# Estimates from a network trained on simulations for materials that may not exist

ML-r2SCAN run on Sc₂O₂(O₂) (space group C2/m), (010)-oriented surface finished: surface energy = 1.49 J/m²
ML-r2SCAN run on CaNd₂Os₃Si₉ (space group Fmm2), (313)-oriented surface finished: surface energy = 1.47 J/m²
ML-r2SCAN+rVV10 run on Ca2Ag4Nb3O10 (space group Cmmm), (001) surface finished: surface energy = 1.00 J/m²
ML-r2SCAN+rVV10 run on YTh₂As₃ (space group C2/m), (100)-oriented surface finished: surface energy = 0.99 J/m²
ML-r2SCAN+rVV10 run on TiB₂O₅ (space group Pbcn), (110)-oriented surface finished: surface energy = 0.64 J/m²
ML-r2SCAN+U run on NiMnIn₂O₆ (space group P2₁/c), (112)-oriented surface finished: surface energy = 1.42 J/m²
ML-r2SCAN run on RuSn₂ (space group C2/m), (110)-oriented surface finished: surface energy = 0.91 J/m²
ML-r2SCAN run on AgScCeS4 (space group Imma), (121) surface finished: surface energy = 0.56 J/m²
ML-r2SCAN run on NbCuGe (space group P4/nmm), (100) surface finished: surface energy = 2.09 J/m²
ML-r2SCAN run on W2Ge3N6 (space group I4/mmm), (001) surface finished: surface energy = 0.43 J/m²
ML-r2SCAN+rVV10 run on HgSbP (space group C2), (11-2) surface finished: surface energy = 0.48 J/m²
ML-r2SCAN run on Cr4TeS5 (space group P1), (111) surface finished: surface energy = 0.67 J/m²